Compound & Symmetry & Case & Method & Remark & Result \\
\hline
ZnZr₃S & Pmc2₁ & - & ML-r2SCAN & - & density of states at the Fermi energy 0.7 per eV per atom \\
Al₄ZnAs₄Se & P1̄ & - & ML-r²SCAN+rVV10 & - & bandgap pressure coefficient α_P -14 meV/GPa \\
PdCeAs & P6₃/mmc & - & ML-r2SCAN & - & magnetic moment per atom 0.30 μB/atom \\
Sr₂UO₁₀As₂ & P1̄ & temp. 300 K & ML-r2SCAN & - & median phonon scattering time for heat-carrying modes 5 ps \\
amorphous Al35Ba33Si22B10 oxide & - & - & ML-r²SCAN with HSE06's shift & a learned potential made the glass; this method failed a lab check & n(633 nm) 1.65 \\
AlAg₂Ga₂Sr & I4mm & - & ML-r2SCAN & - & T_vis of a 10 nm film 32 % \\
NbMo₂C & C2/m & - & ML-r2SCAN & - & electrical resistivity times electron mean free path (ρ·λ) for transport along the best axis 10 ×10⁻¹⁶ Ω m² \\
GaBa₂AsP₁₂S₇ & P2₁/c & temp. 300 K & ML-r2SCAN & - & percentage of the inverse lifetime of heat-carrying phonons due to four-phonon collisions 12 \\